Rough figures, taken from calculations and perturbed at random

| crystal | space group | case | theory | result |
|---|---|---|---|---|
| monoclinic HfO2 | - | nearest-neighbor pair of Zr substituting for Hf and Ti replacing a Hf atom | approximate HSE06 | (0/-1) level measured from the valence band maximum 3.19 eV |
| 4H-SiC | P63mc | O on C's site next to a vacancy of C | approximate HSE06 | transition level above valence band (+1/0) 1.35 eV |